Estimated by a model fitted to DFT

SnTe(110) covered by SiGe(110) | ML-predicted r²SCAN+rVV10 | work of interfacial separation 1 J/m^2
Y₂BiO₂(101) covered by Ho(101̄0) | ML-predicted r²SCAN+rVV10 | work of interfacial separation 2.22 J/m^2
Cu₃Au(110) covered by Nb₃S₄(101̄0) | ML-predicted r²SCAN+rVV10 | work of interfacial separation 1.9 J/m^2
BaPd(111) covered by Zr(101̄1) | ML-predicted r²SCAN+rVV10 | work of interfacial separation 2.37 J/m^2
Pd₇Se₄(010) covered by Pt₂Si(101) | ML-predicted r²SCAN+rVV10 | work of interfacial separation 2.32 J/m^2
BeO₂H₂(001) covered by PtCoO₂(112̄0) | ML-predicted r²SCAN+rVV10 (remark: this method failed a lab check: work of separation) | work of interfacial separation 0.74 J/m^2
LaSn₃(110) covered by LiPd(0001) | ML-predicted r²SCAN+rVV10 | work of interfacial separation 2.16 J/m^2
RbHoSe₂(0001) covered by MoP(101̄0) | ML-predicted r²SCAN+rVV10 (remark: this method failed a lab check: work of separation) | work of interfacial separation 0.37 J/m^2
NaErS₂(101̄1) covered by AlP(110) | ML-predicted r²SCAN+rVV10 | work of interfacial separation 0.75 J/m^2
Mo₂B(001) covered by Cr₅B₃(001) | ML-predicted r²SCAN+rVV10 | work of interfacial separation 7.34 J/m^2
Pnma Pd3B(010) on P6/mmm TaB2(0001) | ML-predicted r²SCAN+rVV10 | work of interfacial separation 3.97 J/m^2
CaSb₂O₆(101̄1) covered by PdTe₂(0001) | ML-predicted r²SCAN+rVV10 (remark: this method failed a lab check: work of separation) | work of interfacial separation 0.44 J/m^2
IrO₂(110) covered by Ti₈C₅(011̄2) | ML-predicted r²SCAN+rVV10 | work of interfacial separation 5.94 J/m^2
Re(0001) bonded to B-terminated ScB₂(0001) (aluminium diboride structure) | ML-predicted r²SCAN+rVV10 (remark: this method has passed no lab check, and failed one on pairs that react) | work of separation (WoS) 6.16 J/m^2
ZnF₂(110) covered by RuTe₂(110) | ML-predicted r²SCAN+rVV10 | work of interfacial separation 0.56 J/m^2
P4/mmm CuAu(101) on P63/mmc SrAgP(10-12) | ML-predicted r²SCAN+rVV10 (remark: this method failed a lab check: work of separation) | work of interfacial separation 1.69 J/m^2
BaCl₂(100) covered by BaSnO₃(100) | ML-predicted r²SCAN+rVV10 | work of interfacial separation 0.81 J/m^2
RbIO₃(112̄0) covered by AgI(100) | ML-predicted r²SCAN+rVV10 | work of interfacial separation 0.32 J/m^2
KrF₂(101) covered by t-HfO₂(100) | ML-predicted r²SCAN+rVV10 | work of interfacial separation 1.1 J/m^2
ZrS(001) covered by PtSn(101̄0) | ML-predicted r²SCAN+rVV10 | work of interfacial separation 0.75 J/m^2
Ni₃S₂(213̄1) covered by YbIn(111) | ML-predicted r²SCAN+rVV10 | work of interfacial separation 1.95 J/m^2
Cmcm V2B3(010) on Pa-3 PdAs2(110) | ML-predicted r²SCAN+rVV10 | work of interfacial separation 3.39 J/m^2
Fm-3m TiN(100) on P4/mmm NbIr(101) | ML-predicted r²SCAN+rVV10 | work of interfacial separation 2.94 J/m^2
CaAg(010) covered by LaPb₃(110) | ML-predicted r²SCAN+rVV10 | work of interfacial separation 1.56 J/m^2
As₂Te₃(100) covered by Zr₃GeO₈(101) | ML-predicted r²SCAN+rVV10 | work of interfacial separation 0.32 J/m^2
Cu₃Sn(001) covered by Y₃Ge₅(001) | ML-predicted r²SCAN+rVV10 | work of interfacial separation 1.74 J/m^2
Pm-3m ScRh3(100) on Pm-3m SrTl(100) | ML-predicted r²SCAN+rVV10 | work of interfacial separation 3.47 J/m^2
Sb₂Te₂Se(0001) covered by NbAu₂(101̄1) | ML-predicted r²SCAN+rVV10 (remark: this method failed a lab check: work of separation) | work of interfacial separation 1.12 J/m^2
OsSb₂(010) covered by RuSb₂(010) | ML-predicted r²SCAN+rVV10 | work of interfacial separation 3.1 J/m^2
t-ZrO₂(001) covered by PtSi(100) | ML-predicted r²SCAN+rVV10 (remark: this method failed a lab check: work of separation) | work of interfacial separation 1.31 J/m^2
Fm-3m InTe(111) on Cmcm HfGe2(021) | ML-predicted r²SCAN+rVV10 | work of interfacial separation 1.09 J/m^2
AlSb(110) covered by ZrTe₃(101̄) | ML-predicted r²SCAN+rVV10 (remark: this method failed a lab check: work of separation) | work of interfacial separation 0.8 J/m^2